About these data: all values are estimated by a machine-learned model of the named method and are neither calculated nor measured. Some random noise has been added.

For the interfacial segregation energy of a single Ga atom replacing Si at the interface of Si(111) with an overlayer of MoAl5 (relaxed from COD 1522874) (remark: an idealized interface), ML-predicted DFT-r2SCAN yields -0.7 eV.
The ML-predicted DFT-r2SCAN value of the interface segregation energy for Zn on a host lattice site at the boundary between SiGe(110) and a film of V (bcc) (remark: an idealized interface) is -1.2 eV.
The value we adopt for the ML-predicted DFT-r2SCAN best-site segregation energy (interface minus semiconductor interior) of an interface between BaSi and Si(001) containing one Ta atom in an interstitial position (remark: an idealized interface) is -1.6 eV.
At the ML-predicted DFT-r2SCAN level, the segregation energy (best interface site versus semiconductor bulk, negative values favour pile-up) for one C atom in place of a host Si atom at the buried interface of TaNi3-covered Si(001) (remark: an idealized interface) is -0.35 eV.
The ML-predicted DFT-r2SCAN result for the energy of segregation (dopant at the optimal interface site minus dopant in the semiconductor) of Al occupying one Si site placed at the TiIr-on-Si(110) interface (remark: an idealized interface) is -1.8 eV.
For one Ag atom in an interstitial position in the interfacial region of YH2/Si(001) (remark: an idealized interface), the dopant segregation energy at the ML-predicted DFT-r2SCAN level of theory is -1.0 eV.
Method: ML-predicted DFT-r2SCAN; property: minimum segregation energy (interface minus semiconductor interior, at the most favourable site); structure: one Cr atom in an interstitial position located at the Si(110)/Pt2Si boundary (remark: an idealized interface); value: -1.7 eV.
The predicted segregation energy for the C interstitial located at the Ge(001)/LaSi2 boundary (remark: an idealized interface), using ML-predicted DFT-r2SCAN, is about -2.1 eV.
What does ML-predicted DFT-r2SCAN give for the interface segregation energy (lowest-energy interface site minus semiconductor bulk site) of substitutional C on the Si site at the interface that SiGe(110) forms with Pd (fcc) (remark: an idealized interface)? -0.59 eV.
For a single Mo interstitial at the SiGe(110) face beneath a layer of Mn5Ge3 (remark: an idealized interface), the ML-predicted DFT-r2SCAN interface segregation energy (referenced to the dopant inside the semiconductor, negative if the best interface site attracts it) is -2.2 eV.
For a system consisting of interstitial Cu at the buried interface of a-Al0.9Mg0.1O1.45-covered SiGe(001) (remark: an idealized interface; a learned potential made the glass), the ML-predicted DFT-r2SCAN interface segregation energy (lowest-energy interface site minus semiconductor bulk site) is -0.6 eV.
The entry for a single Na interstitial located at the Si(110)/Mo3Ga (relaxed from COD 4003990) boundary (remark: an idealized interface) records the ML-predicted DFT-r2SCAN interface segregation energy as -1.1 eV.
ML-predicted DFT-r2SCAN puts the interface segregation energy (referenced to the dopant inside the semiconductor, negative if the best interface site attracts it) for an interstitial Nb atom where YSn3 meets SiGe(001) (remark: an idealized interface) at about -1.3 eV.
